Approximate values from a learned model for known or invented materials:

We ran ML-r²SCAN+rVV10 on C12H10Cl2O (space group Pc) and found that its single-crystal elastic constant C66 is 4.2 GPa.
When La4In12NiAu3 intermetallic (space group Cm) is calculated with ML-r²SCAN, the single-crystal elastic constant C66 is 35.4 GPa.
We ran ML-r²SCAN on vanadium cobalt phosphide (VCoP4) (space group Cm) and found that its single-crystal elastic constant C66 is 136.4 GPa.
When BaAg2Ir2 intermetallic (space group I4/mmm) is calculated with ML-r²SCAN, the single-crystal elastic constant C66 is 31.7 GPa.
When Rb2NaHoF6 (space group P21/c) is calculated with ML-r²SCAN, the single-crystal elastic constant C66 is 22.5 GPa.
When Hf3Ir (space group P4/m) is calculated with ML-r²SCAN, the single-crystal elastic constant C66 is 46.2 GPa.
We ran ML-r²SCAN+rVV10 on CeV2F8 (space group C2/m) and found that its single-crystal elastic constant C66 is 15.6 GPa.
We ran ML-r²SCAN on barium magnesium oxide (BaMgO2) (space group Cmcm) and found that its single-crystal elastic constant C66 is 42.9 GPa.
We ran ML-r²SCAN+rVV10 on Ti2BO10 (space group P2_12_12) and found that its single-crystal elastic constant C66 is 32.4 GPa.
We ran ML-r²SCAN on Y4Re2TePt7Rh4 (space group P1) and found that its single-crystal elastic constant C66 is 67.6 GPa.
We ran ML-r²SCAN on Zr2MoGa (space group P4/mmm) and found that its single-crystal elastic constant C66 is 56.9 GPa.
When CsTl3Te2 (space group Immm) is calculated with ML-r²SCAN+rVV10, the single-crystal elastic constant C66 is 6.6 GPa.
We ran ML-r²SCAN on Ga5RuNi4 intermetallic (space group P4/mmm) and found that its single-crystal elastic constant C66 is 91.4 GPa.
When strontium iridium indium germanide (SrIr2InGe) (space group P4/nmm) is calculated with ML-r²SCAN, the single-crystal elastic constant C66 is 56.5 GPa.
We ran ML-r²SCAN+U on NiInCrO4 (space group Imma) and found that its single-crystal elastic constant C66 is 46.6 GPa.
We ran ML-r²SCAN on Y2VPt3Au4 intermetallic (space group P-4m2) and found that its single-crystal elastic constant C66 is 44.6 GPa.
When Ba2YSc2BO8 (space group C2/c) is calculated with ML-r²SCAN, the single-crystal elastic constant C66 is 63.3 GPa.
We ran ML-r²SCAN on barium molybdenum germanide (Ba2Mo5Ge4) (space group C2/m) and found that its single-crystal elastic constant C66 is 44.1 GPa.
When IrNb4Po8 (space group P-1) is calculated with ML-r²SCAN, the single-crystal elastic constant C66 is 27.6 GPa.
When Hf6CMn (space group I4/mmm) is calculated with ML-r²SCAN, the single-crystal elastic constant C66 is 72.2 GPa.
We ran ML-r²SCAN on titanium vanadium silicide (Ti15VSi8) (space group Cm) and found that its single-crystal elastic constant C66 is 104.0 GPa.
When Zr6Mn3Ga4Au5 intermetallic (space group Pc) is calculated with ML-r²SCAN, the single-crystal elastic constant C66 is 65.1 GPa.
When La2C2Te (space group C2/c) is calculated with ML-r²SCAN, the single-crystal elastic constant C66 is 30.5 GPa.
We ran ML-r²SCAN on barium lanthanum manganese nitride (BaLaMnN4) (space group P2_1/m) and found that its single-crystal elastic constant C66 is 22.5 GPa.